Estimated by a model fitted to DFT

{"formula": "Pm-3m LaPb3(110) on R-3m KPrO2(10-14)", "xc": "estimated r2SCAN+rVV10", "remark": "this method failed a lab check: work of separation", "interface separation energy [J m⁻²]": 0.63}
{"formula": "P6/mmm LaZn5(0001) on P6/mmm SrPd5(0001)", "xc": "estimated r2SCAN+rVV10", "interface separation energy [J m⁻²]": 4.25}
{"formula": "YbPd(110) [Pm-3m]/BaNiO3(11-20) [P6_3/mmc]", "xc": "estimated r2SCAN+rVV10", "remark": "this method failed a lab check: work of separation", "interface separation energy [J m⁻²]": 2.24}
{"formula": "BaMoO3(110) [Pm-3m]/Ta(111) [Im-3m]", "xc": "estimated r2SCAN+rVV10", "interface separation energy [J m⁻²]": 2.87}
{"formula": "K(111) [Im-3m]/Tm2O2S(0001) [P-3m1]", "xc": "estimated r2SCAN+rVV10", "remark": "this method failed a lab check: work of separation", "interface separation energy [J m⁻²]": 0.82}
{"formula": "Sc3InN(110) [Pm-3m]/ZnF2(110) [P4_2/mnm]", "xc": "estimated r2SCAN+rVV10", "remark": "this method failed a lab check: work of separation", "interface separation energy [J m⁻²]": 2.28}
{"formula": "LaSb(100) [Fm-3m]/Ti3AlC(100) [Pm-3m]", "xc": "estimated r2SCAN+rVV10", "interface separation energy [J m⁻²]": 1.59}
{"formula": "LaNi2(111) [Fd-3m]/Ni3P(110) [I-4]", "xc": "estimated r2SCAN+rVV10", "interface separation energy [J m⁻²]": 2.7}
{"formula": "YPd3(100) [Pm-3m]/AlAs(100) [F-43m]", "xc": "estimated r2SCAN+rVV10", "remark": "this method failed a lab check: work of separation", "interface separation energy [J m⁻²]": 2.96}
{"formula": "film of Sr(001) on VSi2(11−21) (C40 type)", "xc": "estimated r2SCAN+rVV10", "remark": "this method has passed no lab check, and failed one on pairs that react", "work of interfacial separation per unit area [J m⁻²]": 1.58}
{"formula": "Pbcn W2C(101) on P63/mmc RhTe(10-11)", "xc": "estimated r2SCAN+rVV10", "interface separation energy [J m⁻²]": 3.7}
{"formula": "Pbcn Mo2C(111) on Pm-3m TbZn(100)", "xc": "estimated r2SCAN+rVV10", "interface separation energy [J m⁻²]": 3.85}
{"formula": "ZnGa2O4(110) [Fd-3m]/LaLuO3(100) [Pnma]", "xc": "estimated r2SCAN+rVV10", "interface separation energy [J m⁻²]": 2.64}
{"formula": "I4/mcm V5Si3(100) on P4/mcc TaTe4(100)", "xc": "estimated r2SCAN+rVV10", "interface separation energy [J m⁻²]": 2.7}
{"formula": "AlP(111)B [F-43m]/Sr3GaN3(0001) [P6_3/m]", "xc": "estimated r2SCAN+rVV10", "interface separation energy [J m⁻²]": 1.41}
{"formula": "film of Al3Sc(111) on Co-terminated CoSi(111) (FeSi type)", "xc": "estimated r2SCAN+rVV10", "remark": "this method has passed no lab check, and failed one on pairs that react", "work of interfacial separation per unit area [J m⁻²]": 2.99}